To the reader: each result here is what a machine-learned model estimates the named functional would give, not a calculation or measurement. Some random noise has been added.

Within the ML-estimated HSE06 approximation, the defect-defect binding energy for a defect pair in WSe2 (P63/mmc) with the Sc_i defect next to an extra Zn atom between lattice sites (remark: all defects neutral) takes the value about 0.90 eV.
The ML-estimated HSE06 data give the binding energy (drop in energy from two distant neutral defects to one neutral pair) for the 1NN complex of H substituting for Mo with a single Fe adatom in monolayer MoTe2 as about 2.6 eV.
[ML-estimated HSE06] The neutral binding energy (referenced to the two isolated neutral defects, positive if pairing is favoured) for La2O3 (P-3m1) with the Ni-on-La substitution sitting right next to one Au atom in an interstitial position is 2.4 eV.
In the ML-estimated HSE06 description of GaAs (F-43m) with the V_As defect sitting right next to N occupying one As site, the neutral-pair binding energy (positive when the pair is more stable than its separate neutral parts) is 0.5 eV.
According to ML-estimated r2SCAN+rVV10, the relaxed film-substrate work of separation for the Al3Sc(111)/HfC(001) (rock salt structure) junction incorporating 1.4e15 atoms/cm² of S (remark: this method has passed no lab check, and failed one on pairs that react) equals about 2.1 J/m².
